Estimated by a model fitted to DFT

Q: What does ML-predicted r2SCAN+rVV10 give for Cmcm SrSn(010) on F-43m BN(110) (remark: this method failed a lab check: work of separation)?
A: The ideal work of separation is 0.88 J/m2.

Task: estimate the ML-predicted r2SCAN+rVV10 result for I4/mmm NbPd3(112) on Fm-3m Pt(100).
Answer: ideal work of separation 4.69 J/m2

Q: What does ML-predicted r2SCAN+rVV10 give for Pm-3m Ti3AlN(100) on Cmcm SnSe(010) (remark: this method failed a lab check: work of separation)?
A: The ideal work of separation is 1.55 J/m2.

Q: What does ML-predicted r2SCAN+rVV10 give for Ta2Se3(10-1)/Mo5Ge3(100)?
A: The ideal work of separation is 1.19 J/m2.

Task: estimate the ML-predicted r2SCAN+rVV10 result for R-3m PdCoO2(0001) on P-6m2 WC(11-20).
Answer: ideal work of separation 5.31 J/m2

Task: estimate the ML-predicted r2SCAN+rVV10 result for PdCoO2(01-15)/GeAsSe(001) (remark: this method failed a lab check: work of separation).
Answer: ideal work of separation 1.33 J/m2

Q: What does ML-predicted r2SCAN+rVV10 give for CaI2(0001)/Li3Sb(111)?
A: The ideal work of separation is 0.23 J/m2.

Task: estimate the ML-predicted r2SCAN+rVV10 result for C2/c CaAl4O7(100) on P-3m1 Rb2PtC2(11-20).
Answer: ideal work of separation 1.17 J/m2

Q: What does ML-predicted r2SCAN+rVV10 give for ZrTe(10-10)/hexagonal NbN(10-10)?
A: The ideal work of separation is 0.39 J/m2.

Task: estimate the ML-predicted r2SCAN+rVV10 result for LuRh2(100)/NiSi(001).
Answer: ideal work of separation 4.53 J/m2

Q: What does ML-predicted r2SCAN+rVV10 give for Fe(110)/CuGaO2(11-20) (remark: this method failed a lab check: work of separation)?
A: The ideal work of separation is 1.87 J/m2.

Task: estimate the ML-predicted r2SCAN+rVV10 result for ZnO(10-10)/ScTaO4(010).
Answer: ideal work of separation 1.86 J/m2